Machine-learning estimates, not calculations

compound, method, remark, work of separation [J/m^2]
Ce(001)–V-terminated V2AlC(0001) interface, ML-r2SCAN+rVV10, "this method has passed no lab check, and failed one on pairs that react", 3.28
Ru5Si3(100) grown on IrO2(100), ML-r2SCAN+rVV10, -, 3.39
Co2MnSi(110) grown on HfGe2(010), ML-r2SCAN+rVV10, -, 3.34
WC(10-10) grown on BiNbO4(110), ML-r2SCAN+rVV10, this method failed a lab check: work of separation, 1.01
P-3m1 Ti2O(0001) on Immm V3B4(001), ML-r2SCAN+rVV10, -, 5.06
P63mc ZnO(0001)A on R-3m CdCl2(0001), ML-r2SCAN+rVV10, -, 0.74
TiAlN2(001) [rock salt (100)] grown on Cu2O(110), ML-r2SCAN+rVV10, this method failed a lab check: work of separation, 2.52
Pnma Ca3AsN(100) on P42/m PdS(110), ML-r2SCAN+rVV10, -, 1.35
Cmcm YSi(010) on F-43m GaP(110), ML-r2SCAN+rVV10, this method failed a lab check: work of separation, 1.52
NdTe(100) grown on BaO(100), ML-r2SCAN+rVV10, this method failed a lab check: work of separation, 0.5
CaZn2As2(0001) grown on CsF(100), ML-r2SCAN+rVV10, -, 0.39
Co2AlSi2(11-20) grown on Ir(111), ML-r2SCAN+rVV10, -, 4.6
Fm-3m PaAs(100) on Pa-3 PdAs2(110), ML-r2SCAN+rVV10, -, 1.79
Ni2Ge(100) grown on TaN(10-10) (P-6m2), ML-r2SCAN+rVV10, -, 1.7
Im-3m Nb(100) on Fm-3m Pd(110), ML-r2SCAN+rVV10, -, 4.93
Li(110) on KCl(001) (rock salt structure), ML-r2SCAN+rVV10, this method failed a lab check: a work of adhesion's change between two substrates, 0.27
F-43m InSb(111)A on P63/mmc SrAgP(0001), ML-r2SCAN+rVV10, -, 1.16
LaRh(001) grown on HfSe2(0001), ML-r2SCAN+rVV10, this method failed a lab check: work of separation, 1.09
Xe(110) grown on InGaSb2(001) [zincblende (100)], ML-r2SCAN+rVV10, -, 0.15
Na(100) grown on Na2PtO2(010), ML-r2SCAN+rVV10, this method failed a lab check: work of separation, 0.65
P-6m2 ZrTe(10-11) on Fd-3m ScNi2(110), ML-r2SCAN+rVV10, -, 3.1
Pm-3m VRh3(111) on P-3m1 PtTe2(0001), ML-r2SCAN+rVV10, -, 2.1
Cu3Al(100) grown on Be(10-11), ML-r2SCAN+rVV10, -, 3.06
Ti5Te4(110) grown on TaP(001), ML-r2SCAN+rVV10, -, 2.33